ML estimates for known or invented materials (not simulated directly):

Calculations on C12H7N2O7Pr [Cc] with ML-r2SCAN+rVV10 (remark: 4f levels left out) yield an estimated band gap E_g of 2.9 eV. With ML-r²SCAN, we obtain for the (11-2) face of Cd3PtO2(AsO3)2 [C2/m] (from the bulk band edges) a VBM depth below vacuum of 5.7 eV. With ML-r²SCAN, we obtain for B2C [Pbcn] an α_V/3 at 300 K of 3 ×10⁻⁶ K⁻¹. Calculations on C5H7I3Te2 [Pmna] with ML-r2SCAN+rVV10 yield an effective mass of holes of 1.3 mₑ. Calculations on SrCO3(101) deposited on AgAlO2(10-10) with ML-r2SCAN+rVV10 (remark: this method failed a lab check) yield an ideal work of separation (W_sep) of 0.7 J m⁻². With ML-r2SCAN with HSE06's shift, we obtain for amorphous Ta79La14B7 oxide (remark: a learned potential made the glass; this method failed a lab check) an estimated Tauc bandgap E_g of 4.7 eV. With ML-r2SCAN+rVV10, we obtain for CHLiN7 [P212121] an estimated band gap E_g of 4.0 eV. With ML-r2SCAN+rVV10, we obtain for the (031) face of CaSi8As6 [Imma] (from the bulk band edges) a VBM depth below vacuum of 4.9 eV. Calculations on Sr4V2O9 [P-3c1] with ML-DD-r2SCANH with spin-orbit coupling yield an estimated band gap E_g of 4.4 eV. With ML-r²SCAN, we obtain for Al4Bi9Ir3RhN3 [Pm] an estimated band gap E_g of 0.0 eV. Calculations on the AlSb(110)/SrTe(100) heterojunction with ML-r2SCAN+rVV10 with HSE06 band edges yield a valence band offset E_v(film) − E_v(substrate) of 0.7 eV. With ML-r²SCAN, we obtain for HfRhAuO3F4 [P21/c] a bulk modulus of 96 GPa.